At the ML-r²SCAN level, glassy Al2O3–Nb2O5 (75 mol% Al2O3, 25 mol% Nb2O5) (remark: a learned potential made the glass) shows a static dielectric constant of 12.1.
According to ML-r²SCAN, amorphous Hf54Ta41Si5 oxide (remark: a learned potential made the glass) has a static dielectric constant of 17.5.
At the ML-r²SCAN level, glassy Ga2O3–ZnO (65.3 mol% Ga2O3, 34.7 mol% ZnO) (remark: a learned potential made the glass) shows a static dielectric constant of 11.5.
At the ML-r²SCAN level, glassy Hf0.95Al0.05O1.77N0.13 (remark: a learned potential made the glass) shows a static dielectric constant of 19.6.
According to ML-r²SCAN, glassy TiO2–Li2O (74.2 mol% TiO2, 25.8 mol% Li2O) (remark: a learned potential made the glass) has a static dielectric constant of 22.4.
According to ML-r²SCAN, amorphous Sn53Sb47 oxide (remark: a learned potential made the glass) has a static dielectric constant of 14.6.
According to ML-r²SCAN, glassy ZnO–In2O3–ZrO2 (47.3 mol% ZnO, 21.2 mol% In2O3, 31.5 mol% ZrO2) (remark: a learned potential made the glass) has a static dielectric constant of 17.6.
According to ML-r²SCAN, glassy Y2O3–HfO2–P2O5 (29.6 mol% Y2O3, 51.9 mol% HfO2, 18.5 mol% P2O5) (remark: a learned potential made the glass) has a static dielectric constant of 13.9.
At the ML-r²SCAN level, glassy In2O3–SnO2–SiO2 (25.8 mol% In2O3, 51.6 mol% SnO2, 22.6 mol% SiO2) (remark: a learned potential made the glass) shows a static dielectric constant of 13.2.
At the ML-r²SCAN level, glassy Al0.54Ti0.46O0.98N0.5 (remark: a learned potential made the glass) shows a static dielectric constant of 18.6.
According to ML-r²SCAN, glassy Ge48Te20Se32 (at.%) (remark: a learned potential made the glass) has a static dielectric constant of 24.5.
According to ML-r²SCAN, amorphous Ta49Co39Si8Nb4 oxide (remark: a learned potential made the glass) has a static dielectric constant of 15.2.
At the ML-r²SCAN level, glassy Si0.76B0.2Ca0.04O1.35N0.34 (remark: a learned potential made the glass) shows a static dielectric constant of 4.75.
According to ML-r²SCAN, amorphous Co46Sn43Al11 oxide (remark: a learned potential made the glass) has a static dielectric constant of 13.6.
At the ML-r²SCAN level, glassy Ta0.73Al0.27O0.89N0.89 (remark: a learned potential made the glass) shows a static dielectric constant of 20.9.
At the ML-r²SCAN level, glassy SiO2–Ta2O5–La2O3–HfO2 (56.8 mol% SiO2, 28.4 mol% Ta2O5, 6.8 mol% La2O3, 8.1 mol% HfO2) (remark: a learned potential made the glass) shows a static dielectric constant of 10.8.
According to ML-r²SCAN, amorphous Sn44In21Zr18Ga17 oxide (remark: a learned potential made the glass) has a static dielectric constant of 15.7.
At the ML-r²SCAN level, glassy Nb2O5–Li2O–SnO2 (45.2 mol% Nb2O5, 28.7 mol% Li2O, 26.1 mol% SnO2) (remark: a learned potential made the glass) shows a static dielectric constant of 18.4.
At the ML-r²SCAN level, glassy Si0.94B0.06O1.36N0.41 (remark: a learned potential made the glass) shows a static dielectric constant of 4.62.
According to ML-r²SCAN, glassy BaO–SiO2–TiO2 (68 mol% BaO, 21 mol% SiO2, 11 mol% TiO2) (remark: a learned potential made the glass) has a static dielectric constant of 14.7.
At the ML-r²SCAN level, glassy Hf0.76Zr0.13Al0.09Si0.02O0.78N0.78 (remark: a learned potential made the glass) shows a static dielectric constant of 24.1.
At the ML-r²SCAN level, amorphous Si52Hf30Zr18 oxynitride with 40% N (remark: a learned potential made the glass) shows a static dielectric constant of 13.5.
According to ML-r²SCAN, glassy Ta2O5–BaO–Bi2O3 (42.5 mol% Ta2O5, 42.5 mol% BaO, 15 mol% Bi2O3) (remark: a learned potential made the glass) has a static dielectric constant of 17.3.
According to ML-r²SCAN, glassy Hf0.82Zr0.13Sr0.05O1.47N0.32 (remark: a learned potential made the glass) has a static dielectric constant of 21.4.
According to ML-r²SCAN, glassy Al2O3–Sc2O3–HfO2 (36.8 mol% Al2O3, 23.2 mol% Sc2O3, 40 mol% HfO2) (remark: a learned potential made the glass) has a static dielectric constant of 14.5.
At the ML-r²SCAN level, glassy TiO2–La2O3–HfO2 (57 mol% TiO2, 16.3 mol% La2O3, 26.7 mol% HfO2) (remark: a learned potential made the glass) shows a static dielectric constant of 24.6.
According to ML-r²SCAN, glassy In2O3–Nb2O5–Ga2O3 (79 mol% In2O3, 12 mol% Nb2O5, 9 mol% Ga2O3) (remark: a learned potential made the glass) has a static dielectric constant of 17.5.
According to ML-r²SCAN, amorphous Zn69Ga23Sb8 oxide (remark: a learned potential made the glass) has a static dielectric constant of 12.8.
At the ML-r²SCAN level, glassy La2O3–TiO2–ZrO2–SiO2 (46 mol% La2O3, 45.3 mol% TiO2, 5.8 mol% ZrO2, 2.9 mol% SiO2) (remark: a learned potential made the glass) shows a static dielectric constant of 24.1.
According to ML-r²SCAN, amorphous Al50Mg31Ti12Hf7 oxide (remark: a learned potential made the glass) has a static dielectric constant of 11.4.
At the ML-r²SCAN level, glassy Si0.86B0.14O0.09N1.23 (remark: a learned potential made the glass) shows a static dielectric constant of 8.0.
At the ML-r²SCAN level, glassy SiO2–P2O5–GeO2 (82.4 mol% SiO2, 9.9 mol% P2O5, 7.7 mol% GeO2) (remark: a learned potential made the glass) shows a static dielectric constant of 4.09.